A fitted model's guesses for known or invented materials (not simulated directly)

ML-r2SCAN+rVV10 gives Ga2S5 [No. 18] an estimated band gap of 2.02 eV.
ML-r²SCAN gives glassy Si0.61Ba0.39O1.358N0.168 (remark: a learned potential made the glass) a total dielectric constant (electronic + ionic) of 9.8.